# Approximate values from a learned model for known or invented materials (not simulated directly)

[ML-r2SCAN+rVV10 with HSE06 band edges] ZnAl₂Se₄(100) [I4̄]/MgTe₂(100) [Pa3̄] interface: VBO (ZnAl₂Se₄ − MgTe₂) = -1.2 eV
[ML-r2SCAN+rVV10 with HSE06 band edges] Cu₂ZnGeS₄(001) [I4̄2m]/NbFeSb(110) [F4̄3m] interface: VBO (Cu₂ZnGeS₄ − NbFeSb) = -0.2 eV
[ML-r2SCAN+rVV10 with HSE06 band edges] SrO(100) [Fm3̄m]/CaSnF₆(011̄2) [R3̄] interface: VBO (SrO − CaSnF₆) = 5.7 eV
[ML-r2SCAN+rVV10 with HSE06 band edges] CsS(101) [Immm]/NaInSe₂(101̄1) [R3̄m] interface, lattice match 2: VBO (CsS − NaInSe₂) = 0.7 eV
[ML-r2SCAN+rVV10 with HSE06 band edges] I4/mmm Rb2HgO2(001) on F-43m ScPtSb(110): VBO (Rb₂HgO₂ − ScPtSb) = -1.9 eV
[ML-r2SCAN+rVV10 with HSE06 band edges] SrNiF₆(101̄0) [R3̄m]/Ca₂Nb₂O₇(110) [Fd3̄m] interface: VBO (SrNiF₆ − Ca₂Nb₂O₇) = -3.1 eV
[ML-r2SCAN+rVV10 with HSE06 band edges] P21/c Bi2O3(10-1) on F-43m BeS(110): VBO (Bi₂O₃ − BeS) = 0.1 eV
[ML-r2SCAN+rVV10 with HSE06 band edges] InGaP₂(100) [P4̄m2] [zincblende (110)]/Na₂Se(110) [Fm3̄m] interface: VBO (InGaP₂ − Na₂Se) = 1.4 eV
[ML-r2SCAN+rVV10 with HSE06 band edges] GaN(101̄0) [P6₃mc]/Cd₂Si(110) [Fm3̄m] interface: VBO (GaN − Cd₂Si) = -1.7 eV
[ML-r2SCAN+rVV10 with HSE06 band edges] K₂HgO₂(001) [I4/mmm]/MoSe₂(0001) [P6₃/mmc] interface: VBO (K₂HgO₂ − MoSe₂) = 0.4 eV
[ML-r2SCAN+rVV10 with HSE06 band edges] CaO(100) [Fm3̄m]/MoS₂(0001) [R3m] interface: VBO (CaO − MoS₂) = 0.0 eV
[ML-r2SCAN+rVV10 with HSE06 band edges] Mg₂GeO₄(110) [Fd3̄m]/CdAs₂O₆(101̄0) [P3̄1m] interface: VBO (Mg₂GeO₄ − CdAs₂O₆) = 0.6 eV
[ML-r2SCAN+rVV10 with HSE06 band edges] PbBrF(001) [P4/nmm]/GaSe(0001) [R3m] interface: VBO (PbBrF − GaSe) = -2.2 eV
[ML-r2SCAN+rVV10 with HSE06 band edges] P42/nmc HfO2(101) on I-42d CuGaSe2(101): VBO (HfO₂ − CuGaSe₂) = -3.3 eV
[ML-r2SCAN+rVV10 with HSE06 band edges] InGaO₃(0001) [P6₃/mmc]/MgTiSe₃(011̄2) [R3̄] interface: VBO (InGaO₃ − MgTiSe₃) = -2.8 eV
[ML-r2SCAN+rVV10 with HSE06 band edges] Fd-3m MgSc2S4(110) on Pna21 MgSiN2(010): VBO (MgSc₂S₄ − MgSiN₂) = 0.3 eV